Machine-learning estimates, not calculations

With surrogate r2SCAN+rVV10, we obtain for Mg(0001) (P6_3/mmc) grown on GdSb(100) (Fm-3m) a work per unit area to separate the interface into two free surfaces of 1.2 J m-2. With surrogate r2SCAN+rVV10, we obtain for Fd-3m Pd13Te3(100) on F-43m ThNiSn(100) (remark: this method failed a lab check: work of separation) a work per unit area to separate the interface into two free surfaces of 2.99 J m-2. Calculations on ZrTe(10-10) (P-6m2) grown on Cs2S3(010) (Cmc2_1) with surrogate r2SCAN+rVV10 (remark: this method failed a lab check: work of separation) yield a work per unit area to separate the interface into two free surfaces of 0.29 J m-2. With surrogate r2SCAN+rVV10, we obtain for Pt2Si(100) (I4/mmm) grown on Nb3B4(001) (Immm) a work per unit area to separate the interface into two free surfaces of 3.91 J m-2. With surrogate r2SCAN+rVV10, we obtain for ZrAl3(101) (I4/mmm) grown on CuAl2(211) (I4/mcm) a work per unit area to separate the interface into two free surfaces of 2.62 J m-2. With surrogate r2SCAN+rVV10, we obtain for HoRh(110) (Pm-3m) grown on Rb2P3(001) (Fmmm) (remark: this method failed a lab check: work of separation) a work per unit area to separate the interface into two free surfaces of 0.8 J m-2. With surrogate r2SCAN+rVV10, we obtain for Ni2Si(101) (Pnma) grown on C(0001) (P6_3/mmc) a work per unit area to separate the interface into two free surfaces of 0.52 J m-2. With surrogate r2SCAN+rVV10, we obtain for Fm-3m Cu(111) on I41/a ZrGeO4(103) (remark: this method failed a lab check: work of separation) a work per unit area to separate the interface into two free surfaces of 1.4 J m-2. Calculations on Ta5Si3(110) (I4/mcm) grown on PtCoO2(0001) (R-3m) with surrogate r2SCAN+rVV10 yield a work per unit area to separate the interface into two free surfaces of 6.88 J m-2. Calculations on Fm-3m TaC(100) on Fm-3m LiI(100) with surrogate r2SCAN+rVV10 (remark: this method failed a lab check: work of separation) yield a work per unit area to separate the interface into two free surfaces of 0.42 J m-2. With surrogate r2SCAN+rVV10, we obtain for NbGe2(0001) (P6_222) grown on Ba2Bi2O5(10-1) (P2_1/c) (remark: this method failed a lab check: work of separation) a work per unit area to separate the interface into two free surfaces of 1.15 J m-2. With surrogate r2SCAN+rVV10, we obtain for Dy2O2Te(103) (I4/mmm) grown on SiGe(110) (F-43m) a work per unit area to separate the interface into two free surfaces of 1.26 J m-2.